Machine-learning estimates, not calculations

Task: estimate the surrogate r²SCAN+rVV10 result for a TmOI(001) [P4/nmm]/BeTe(110) [F-43m] stack.
Answer: work of separation W_sep 0.19 J/m^2

Task: estimate the surrogate r²SCAN+rVV10 result for a Pb(110) [Fm-3m]/CaI2(0001) [P-3m1] stack (remark: this method failed a lab check: work of separation).
Answer: work of separation W_sep 0.21 J/m^2

Task: estimate the surrogate r²SCAN+rVV10 result for Ti-terminated CaTiO3(010) covered by Cr(110) (remark: this method failed a lab check: a work of adhesion's change between two substrates).
Answer: work of separation W_sep 2.21 J/m^2

Q: What does surrogate r²SCAN+rVV10 give for an Os(10-10) [P63/mmc]/WC(10-11) [P-6m2] stack?
A: The work of separation W_sep is 5.47 J/m^2.

Q: What does surrogate r²SCAN+rVV10 give for a LaCrO3(001) [Pnma]/LaRhO3(001) [Pnma] stack?
A: The work of separation W_sep is 3.24 J/m^2.

Q: What does surrogate r²SCAN+rVV10 give for a WSi2(110) [I4/mmm]/PbSb2O6(11-20) [P-31m] stack (remark: this method failed a lab check: work of separation)?
A: The work of separation W_sep is 2.43 J/m^2.

Task: estimate the surrogate r²SCAN+rVV10 result for N-terminated tungsten carbide-type TaN(10−12) covered by Ni(001) (remark: this method has passed no lab check, and failed one on pairs that react).
Answer: work of separation W_sep 3.1 J/m^2

Task: estimate the surrogate r²SCAN+rVV10 result for a MgCN2(01-12) [R-3m]/RbSmO2(10-14) [R-3m] stack.
Answer: work of separation W_sep 0.59 J/m^2

Task: estimate the surrogate r²SCAN+rVV10 result for a NbN(10-11) [P-6m2]/NaCl(100) [Fm-3m] stack (remark: this method failed a lab check: work of separation).
Answer: work of separation W_sep 0.96 J/m^2

Q: What does surrogate r²SCAN+rVV10 give for S-terminated Ti2SC(0001) covered by Na(110) (remark: this method has passed no lab check, and failed one on pairs that react)?
A: The work of separation W_sep is 1.7 J/m^2.

Task: estimate the surrogate r²SCAN+rVV10 result for SrVO3(110) covered by Ba(110) (remark: this method has passed no lab check, and failed one on pairs that react).
Answer: work of separation W_sep 1.47 J/m^2

Q: What does surrogate r²SCAN+rVV10 give for an YN(100) [Fm-3m]/RbCaF3(110) [Pm-3m] stack?
A: The work of separation W_sep is 0.54 J/m^2.

Task: estimate the surrogate r²SCAN+rVV10 result for a NbB(001) [Cmcm]/CoSi2(111) [Fm-3m] stack.
Answer: work of separation W_sep 3.44 J/m^2

Q: What does surrogate r²SCAN+rVV10 give for a WC(10-10) [P-6m2]/Ge(111) [Fd-3m] stack (remark: this method failed a lab check: work of separation)?
A: The work of separation W_sep is 2.51 J/m^2.

Task: estimate the surrogate r²SCAN+rVV10 result for Pm-3m ScPt(111) on Fdd2 Y3Ge5(001).
Answer: work of separation W_sep 2.5 J/m^2

Q: What does surrogate r²SCAN+rVV10 give for P-6m2 MoP(10-11) on P6/mmm YSi2(10-10)?
A: The work of separation W_sep is 2.73 J/m^2.